Learned estimates of DFT results for materials that may not exist (not first-principles results):

Calculations on monolayer MoTe2 on WSi2(110) with ML-r2SCAN+rVV10 with HSE06 band edges (remark: this method failed a lab check) yield an electron barrier height of 0.5 eV.

With ML-r2SCAN meta-GGA, we obtain for an amorphous SiO2/HfO2 gate stack with 75% La–25% W oxide dipole layer (remark: a learned potential made the glass; this method failed a lab check; the HfO2 is largely crystalline) a change in threshold voltage of -0.50 V.

With ML-r2SCAN with HSE06's shift, we obtain for a-SiAlOxNy (Si:Al = 70:30, O:N = 63:37) (remark: a learned potential made the glass; this method failed a lab check) an estimated optical band gap E_g from the Tauc plot of 5.4 eV.

With ML-r2SCAN+rVV10, we obtain for ruthenium aluminide (110)/Ta-terminated ditantalum nitride (0001) (remark: this method failed a lab check) a W_sep of 5.5 J/m².

With ML-r2SCAN+rVV10, we obtain for a (010)-oriented GeBi2PdS6 surface (P1, No. 1) (from the bulk band edges) an IP of 5.7 eV.

With an ML model of a dielectric-dependent hybrid+SOC, we obtain for the β-(AlxGa1−x)2O3 (x = 0.125)/β-Ga2O3 interface (substrate: β-In0.25Ga1.75O3(010)) (remark: this method failed a lab check) a valence band offset (β-Al0.25Ga1.75O3 relative to β-Ga2O3) of 0.0 eV.

Calculations on the Pt5Ga3/H-terminated diamond(001) metal-semiconductor junction with ML-r2SCAN with HSE06 band edges (remark: this method failed a lab check) yield an electron barrier height of 4.9 eV.

With ML-r2SCAN meta-GGA, we obtain for Ca3Th3BiI3N3O (P21, No. 4) a static dielectric constant κ of 18.

Calculations on InPd5Al (P4/mmm, No. 123) with ML-r2SCAN meta-GGA yield a bulk modulus B_0 of 152 GPa.

Calculations on the lead titanate/LaAlxGa1−xO3 (x = 0.25) interface (substrate: NaNbO3(001)) with an ML model of a dielectric-dependent hybrid+SOC (remark: this method failed a lab check) yield a conduction band offset (LaAl0.25Ga0.75O3 relative to PbTiO3) of 2.2 eV.

Calculations on a (111)-oriented Fr2MoBr6 surface (C2/m, No. 12) with ML-r2SCAN+rVV10 yield a surface formation energy of 0.2 J/m².

With ML-r2SCAN meta-GGA, we obtain for Sc6ZrAl (Cmmm, No. 65) a bulk modulus B_0 of 63 GPa.

With ML-HSE06 hybrid DFT, we obtain for Na4Sc3InS8 (R-3m, No. 166) an electronic dielectric constant of 5.3.

Calculations on amorphous Zr52Sr48 oxynitride with 37% N with ML-r2SCAN+rVV10 (remark: a learned potential made the glass) yield a mass density ρ_m of 4.8 g/cm3.

With ML-HSE06+SOC, we obtain for the germanium/Si1−xGex (x = 0.59375) interface (substrate: GaAs(110)) (remark: this method failed a lab check) a valence band offset (Ge relative to Si0.40625Ge0.59375) of 0.3 eV.

Calculations on Zr0.96Gd0.04 metallic glass (3.193 g/cm3) with ML-r2SCAN+rVV10 (remark: a learned potential made the glass) yield a Young's modulus (Y) of 119 GPa.